Predictions of a model fitted to DFT for possibly hypothetical materials (not calculations).

1. OsRh3W2 (001) [P2/c, no. 13]: ML-r2SCAN surface energy σ 2.69 J/m2
2. Nb13Zn3 (013) [Amm2, no. 38]: ML-r2SCAN surface energy σ 2.24 J/m2
3. PtMnAl2 [Fm-3m], (331) surface: ML-r2SCAN surface energy σ 1.50 J/m2
4. SrMg2O3 [Immm], (001) surface: ML-r2SCAN surface energy σ 1.11 J/m2
5. Bi3LaPt2 (001) [Cmmm, no. 65]: ML-r2SCAN surface energy σ 0.48 J/m2
6. N13V6 (012) [Fmmm, no. 69]: ML-r2SCAN surface energy σ 0.84 J/m2
7. HgLuTl (11-20) [P6_3mc, no. 186]: ML-PBEsol surface energy σ 0.95 J/m2
8. C2LaN2Zr3 (0001) [R-3m, no. 166]: ML-r2SCAN surface energy σ 1.88 J/m2
9. GaY (211) [Pm-3m, no. 221]: ML-r2SCAN surface energy σ 1.16 J/m2
10. InZn2O2(PO4) [Pnma], (001) surface: ML-r2SCAN surface energy σ 0.91 J/m2
11. Ba2O6SbV (320) [Pna2_1, no. 33]: ML-r2SCAN surface energy σ 0.48 J/m2
12. Ba5NbAl5 [P-6m2], (0001) surface: ML-r2SCAN surface energy σ 0.38 J/m2
13. Al11Mg4Zn (112) [P4/mmm, no. 123]: ML-r2SCAN surface energy σ 0.82 J/m2
14. Ag3Ca4Zn (100) [Pmm2, no. 25]: ML-r²SCAN+rVV10 surface energy σ 0.77 J/m2
15. GeSr5Zn2 (001) [I4/mcm, no. 140]: ML-r2SCAN surface energy σ 0.52 J/m2
16. Te4Zr3 (100) [C2/m, no. 12]: ML-r2SCAN surface energy σ 0.53 J/m2